Approximate values from a learned model for real and hypothetical materials.

ML-r2SCAN+rVV10 run on Cs6In4Ga2Te6Se3 in R3 finished: me* = 0.5 m_0